Surrogate-model predictions

With ML-predicted r²SCAN+rVV10, we obtain for α2-Ti3Al(0001) covered by cubic YPt3(111) a work of separation of 4.69 J/m².
Calculations on bcc Li(110) covered by orthorhombic V2B3(111) with ML-predicted r²SCAN+rVV10 yield a work of separation of 2.26 J/m².